C2H5N3OS [P21/c, monoclinic]
functional: ML-DFT-HSE06
estimated band gap Eg: 4.72 eV